# A fitted model's guesses for materials that may not exist (not first-principles results)

When Th(SO4)(OH)2 (Pnma) is calculated with ML-r2SCAN + spin-orbit coupling, the VB spin-splitting coefficient α is 0.0000 eV Å.
We ran ML-r2SCAN + spin-orbit coupling on Ra2YSbO6 (P21/c) and found that its VB spin-splitting coefficient α is 0.0000 eV Å.